Note: every value here is a machine-learned estimate of the named method's result; none was calculated or measured. Some random noise has been added.

Modelling TiN(001) deposited over 9.8 atoms/nm² of Cr on TaN-terminated ε-Fe2N-structured Ta2N(11-21) (remark: this method has passed no lab check, and failed one on pairs that react) with ML-r²SCAN+rVV10, one finds that the relaxed interfacial work of separation is about 3.7 J/m².
The ML-hybrid DFT (HSE06) binding energy (positive if they attract) (between neutral defects) for a silicon–chromium defect pair (Si$_{\mathrm{O}}$–Cr$_{\mathrm{i}}$) in α-quartz germanium dioxide is 2.8 eV.
With ML-hybrid DFT (HSE06), the association energy (positive means attraction) for neutral defects for a Ca–B defect pair (Ca<sub>Zn</sub>–B<sub>i</sub>) in GaInO<sub>4</sub>Zn (P2/m, ordered alloy) is about 0.4 eV.
The ML-hybrid DFT (HSE06) E_bind (positive = bound) for neutral pair from neutral constituents for a nearest-neighbor Sb_As–Nb_i pair in CuAu-type InGaAs2 (an ordered alloy) is 0.36 eV.
At the ML-hybrid DFT (HSE06) level, the binding energy (positive if they attract) (between neutral defects) for the Na–Ag complex (Na_i–Ag_i) in cubic zinc telluride is about 0.96 eV.
Next is Br replacing As paired with C replacing B in cubic BAs (F-43m), where ML-hybrid DFT (HSE06) puts the binding energy of the complex (energy released on pairing) for neutral pair from neutral constituents at about 1.1 eV.
Estimated defect binding energy (pair and separate parts all uncharged, positive means bound) for monolayer MoTe2 containing O at a site normally held by Mo and one Bi atom in place of a host Mo atom as nearest neighbours (ML-hybrid DFT (HSE06)): 0.3 eV.
Method: ML-hybrid DFT (HSE06); property: complex binding energy (positive means attraction) for neutral pair from neutral constituents; structure: a defect pair of the N interstitial and a Ru dopant on a Si site in zincblende Si0.5Ge0.5 (alloy in an ordered configuration); value: about 1.1 eV.
